We used a machine-learned model to estimate what the named method would give for every value below; these are not calculations or measurements. Some random noise has been added.

For the Li interstitial at the junction of TiAl and Si(111) (remark: an idealized interface), we find the ML-r2SCAN solute segregation energy (energy with the dopant at its preferred interface site less that with it in the semiconductor) to be -0.8 eV.
What does ML-r2SCAN give for the segregation energy of Na at an interstitial site at the interface of Sn on SiGe(001) (remark: an idealized interface)? about -1.7 eV.
The ML-HSE06 number for the defect-pair binding energy (all species neutral, positive for attraction) of the first-neighbour pair formed by interstitial Pd and vanadium at a site normally held by Si in Si (Fd-3m) is about 1.6 eV.
ML-HSE06 binding energy of the added interstitial for an extra H atom between lattice sites bound to the SeV complex in germanium (remark: all defects neutral): 2.1 eV.
The short answer is that the ML-HSE06 defect-pair binding energy for the 1NN complex of Y on the Ti sublattice with H on the O sublattice in SrTiO3 (I4/mcm) (remark: all defects neutral) is 1.1 eV.
For reference, the ML-HSE06 binding energy (drop in energy from two distant neutral defects to one neutral pair) for the W-on-Sn substitution immediately neighbouring Zn at an interstitial site in SnO2 is 0.6 eV.
Applied to the 1NN complex of a single Mn atom replacing Ge with S substituting for Ge in SiGe, ordered as zinc blende (the real alloy is random), ML-HSE06 gives the association energy (energy released on pairing, with all species neutral) as about 1.88 eV.
For a pair of adjacent defects in bixbyite Sc2O3 comprising Br at a site normally held by O and interstitial W (remark: all defects neutral), ML-HSE06 gives the pairwise binding energy as -0.8 eV.
Within the ML-r2SCAN approximation, the interface segregation energy (lowest-energy interface site minus semiconductor bulk site) for substitutional As at the interface that Si(110) forms with ScSn2 (remark: an idealized interface) takes the value about -1.3 eV.
Entry for silicon containing a single Co interstitial and substitutional F on the Si site as nearest neighbours (remark: all defects neutral): ML-HSE06 defect-defect binding energy = 2.2 eV.
Note that the ML-HSE06 association energy (energy released on pairing, with all species neutral) for a defect pair in Si with Sc at an interstitial site next to a single Zn atom replacing Si is 2.5 eV.
Entry for the Sn(100)/C49-type HfSi2(111) interface with N at 14.0 atoms per nm² (remark: not checked against measurements): ML-r2SCAN relaxed separation work = 0.4 J/m2.
For monolayer MoSe2 with substitutional Na on the Mo site sitting right next to a vacancy on the Mo sublattice, the defect binding energy (pair and separate parts all uncharged, positive means bound) expected from ML-HSE06 is 1.2 eV.
Within ML-r2SCAN+rVV10, the interfacial work of separation (both surfaces relaxed, impurity retained by the one that binds it more strongly) for the Rh(111)/SiO2(111) (α-cristobalite structure) boundary decorated with B at 11.4 atoms per nm² (remark: this method failed a lab check: a work of adhesion's change between two substrates) comes to 1.4 J/m².
In the case of a defect pair in SiGe, ordered as zinc blende (the real alloy is random) with a single W atom replacing Si next to an extra Mn atom between lattice sites, the binding energy (drop in energy from two distant neutral defects to one neutral pair) from ML-HSE06 is about 2.2 eV.
For reference, the ML-r2SCAN work of separation after relaxation for MoB(112) (α-MoB structure) coated with Cu(001), with 1.0e15 Mg atoms per square centimetre at the boundary (remark: not checked against measurements) is about 2.5 J/m².
For Ga(010) bonded to ZrO2(110) (polar orthorhombic hafnia structure) with O impurities at 1.1e15 cm⁻² in between (remark: this method failed a lab check: a work of adhesion's change between two substrates), the relaxed film-substrate work of separation at the ML-r2SCAN+rVV10 level of theory is 2.0 J/m².
